Estimates, from a fitted model

The ML-estimated energy gap of Zn2P3I is roughly 1.60 eV.
The ML-estimated energy gap of Ba0.49Sr0.51O is roughly 4.35 eV.